Estimated by a model fitted to DFT

ML-predicted r2SCAN+rVV10 gives CsCl-type LiTl (100) on a hexagonal Ti5Si3 (10-10) substrate a work of separation of 2.25 J/m². ML-predicted r2SCAN+rVV10 predicts that tetragonal Na3PaF8 (110) on a monoclinic HfS3 (001) substrate has a work of separation of 0.16 J/m². ML-predicted r2SCAN+rVV10 predicts that P63/m Nb3S4(10-10) on Pm-3m VTc(110) has a work of separation of 2.43 J/m². ML-predicted r2SCAN+rVV10 gives triclinic CaGe2O5 (100) on a trigonal Tm2O2S (0001) substrate a work of separation of 1.03 J/m². ML-predicted r2SCAN+rVV10 predicts that CsCl-type YbPd (111) on a rhombohedral Fe2O3 (01-12) substrate (remark: this method failed a lab check: work of separation) has a work of separation of 2.1 J/m². ML-predicted r2SCAN+rVV10 predicts that bcc Cr (100) on a rutile CoF2 (110) substrate (remark: this method failed a lab check: work of separation) has a work of separation of 1.29 J/m². ML-predicted r2SCAN+rVV10 predicts that CrB-type TaB (010) on a tetragonal RuIn3 (001) substrate (remark: this method failed a lab check: work of separation) has a work of separation of 3.64 J/m². ML-predicted r2SCAN+rVV10 predicts that Fd-3m LaRh2(110) on I4/mcm Pt3Ge(112) has a work of separation of 4.24 J/m². ML-predicted r2SCAN+rVV10 predicts that monoclinic TiS3 (001) on a cubic TiNiSn (110) substrate has a work of separation of 1.59 J/m². ML-predicted r2SCAN+rVV10 predicts that I4/mmm NbGa3(101) on P63/mcm Nb5N6(10-12) has a work of separation of 2.7 J/m². ML-predicted r2SCAN+rVV10 predicts that Fm-3m Cs2TeBr6(100) on Fm-3m LiF(100) has a work of separation of 0.13 J/m². ML-predicted r2SCAN+rVV10 gives hexagonal Sr (10-11) on a hexagonal Ti (0001) substrate a work of separation of 1.76 J/m².